formula; method; remark; density [g/cm³]
glassy Al2O3-Sc2O3-Y2O3 (molar ratio 44:35:21); ML-r2SCAN+rVV10; a learned potential made the glass; 3.9
amorphous Ti31La35P34; ML-DFT-r2SCAN; a learned potential made the glass; 5.4